## LaB12H12 (space group C2/c)
ML-r²SCAN results
density of states effective mass for electrons: 2.7 mₑ

## Y₂MnGaO₆ (yttrium manganese gallium oxide) (space group P2₁/c)
ML-r2SCAN+U results
vibrational contribution to the free energy at 100 K: 62 meV per atom

## ScV4P2 (space group Pna21)
ML-r²SCAN results
dip position in the reflection spectrum: 481 nm

## BaSrCa₄Sb₄ (barium strontium calcium antimonide) (space group I4/mmm)
ML-r2SCAN+rVV10 results
in-plane (ab) hole effective mass: 1.4 mₑ

## RhSbF₆ (space group Fm3̄m)
ML-r²SCAN results
energy separation to the next conduction band: 0.4 eV

## Be₆ScGe₆P₉ (space group Pca2₁)
ML-r2SCAN+rVV10 results
density ρ: 3.5 g/cm^3

## In4Ru3Ge (space group R-3m)
ML-r²SCAN results
Pugh's ductility index (B/G): 2.9

## La₂PdMg₂P₃ (lanthanum palladium magnesium phosphide) (space group P6₃/mmc)
ML-r²SCAN results
color coordinate L*: 65

## InUF6 (space group Fm-3m)
ML-r2SCAN+U results
gap to the next-higher conduction band in the same spin channel: 0.0 eV

## HfMn₃Nb₁₀Sb₇ (hafnium manganese niobium antimonide) (space group P3̄m1)
ML-r²SCAN results
interband ε2 at 2 eV: 23

## SrCu₅O₆ (strontium copper oxide) (space group C2/m)
ML-r²SCAN results
energy separation ΔE to the next valence band: 0.14 eV

## TlAlSe₂ (thallium aluminum selenide) (space group I4/mcm)
ML-GW (G0W0@r2SCAN) results
predicted direct gap Eg,dir with spin-orbit coupling included: 1.6 eV